Estimates, from a fitted model

For each compound: ML-estimated thermal conductivity [W/(m K)]; ML-estimated formation enthalpy [eV/atom]
Ta2PtS6 | 14.9 -0.92
H3I2NaSi | 0.97 -0.43
OOsSb | 10.0 -0.68
TlAgSO | 0.77 -0.49
VFeSb0.95Ti0.05 | 10.4 -0.24
LuGe | 21.6 -0.89
NaZrSe2 | 7.1 -1.58
K3TaSe4 | 0.90 -1.27
YAs2Au | 14.6 -0.82
Mn0.97B0.02Mg0.004Na0.001CO3 | 3.91 -1.85
Ho1.99Ni0.01O3 | 8.5 -3.91
In2Ni4Se7 | 4.67 -0.43
Ag8SiSe6 | 0.247 -0.23
AgNi0.8Pd0.2Sb2 (P-3m1, No. 164) | 25.2 -0.18
Ge0.94Bi0.06 | 9.6 0.04
ScGeTe3 | 1.54 -0.75
K3SmAu2F12 | 1.02 -2.48
LaCuPO | 2.85 -2.01
Mg0.76Zn0.24O | 10.0 -2.80
ScSb2O | 13.3 -1.57
Ag5BiTe2S2 | 0.209 -0.17
BiH2 | 8.4 0.20
CsPbBr1.58Cl1.42 | 0.350 -1.54
Cs2BaSnS4 | 0.73 -1.48